amorphous HfO2-SrO-Al2O3 (27 mol% SrO and 8.1 mol% Al2O3, balance HfO2)
functional: ML-r2SCAN+rVV10
remark: a learned potential made the glass
tensile modulus: 111 GPa

C12H18CaO14S2 (space group P-1)
functional: ML-r2SCAN+U+rVV10
effective mass of electrons: 6.7 m0

titanium monosilicide (210) (FeB structure) covered by yttrium(0001)
functional: ML-r2SCAN+rVV10
remark: this method failed a lab check
work of separation: 2.72 J/m^2

LiAg2NpO6 (space group P21/c)
functional: ML-r2SCAN+U
heat of formation: -1.57 eV/atom

CuSiO3 (space group P-1)
functional: ML-r2SCAN+U+rVV10
bulk modulus B: 87 GPa

Ca2PaN3 (space group Cmcm)
functional: ML-HSE06
heat of formation: -1.41 eV/atom

FrRb2As(111) slab (space group Fm-3m)
functional: ML-r2SCAN
surface energy: 0.20 J/m^2

Co3CrSe4 (space group P-43m)
functional: ML-r2SCAN+rVV10
average LTC at 300 K excluding isotope scattering, from r2SCAN Boltzmann transport calculations: 7.4 W/m-K